Learned estimates of DFT results for materials that may not exist

* Ga₄TiSe₃S₁₂O₅ (space group Amm2, orthorhombic): ML-r²SCAN mean electron effective mass 2.72 m_e
* CaF₂(111)/CuGaS₂(101) interface, coincidence cell 2: ML-r2SCAN+rVV10 with HSE06 band edges valence offset (film less substrate) -4.68 eV
* Sr-Ga-Al compound SrGa₄Al₂ (space group R32, rhombohedral): ML-r²SCAN estimated band gap 0.00 eV
* Al₂₆WGeP₂₆ (space group F-43m, cubic), (110) facet: ML-r2SCAN+rVV10 ionization energy 5.36 eV
* RuTa–a-SiO₂ interface: ML-r²SCAN (remark: a learned potential made the glass; this method failed a lab check) effective work function 4.14 eV
* Ca₄Nb₂O₉ (calcium niobium oxide) (space group P-3c1, trigonal): ML-HSE06 estimated band gap 5.61 eV
* amorphous Si₀.₅₂Zr₀.₄₈O₂: ML-r2SCAN+rVV10 (remark: a learned potential made the glass) formation energy -3.26 eV/atom
* In₀.₆₈₇₅Ga₀.₃₁₂₅As₀.₅₆₂₅P₀.₄₃₇₅/GeSn (Sn content 6.25%) heterojunction (substrate: InP(110)): ML-HSE06+SOC (remark: this method failed a lab check) hole barrier from the first layer into the second -0.79 eV
* Cs8Ca3MgCd4Bi8 (space group P3m1), Bi and Mg on each other's sites, charge: 0: ML-r²SCAN energy to exchange two nearby atoms 1.96 eV
* Ra2YbBiO6 (space group Fm-3m): ML-r²SCAN mean electron effective mass 8.0 m_e
* Co₄Al₁₅Si₃N₈ (space group C2/m, monoclinic): ML-PBEsol estimated band gap 0.00 eV
* K₂CrAs₂ (potassium chromium arsenide) (space group Ibam, orthorhombic): ML-r2SCAN+rVV10 plasma frequency 1.62 eV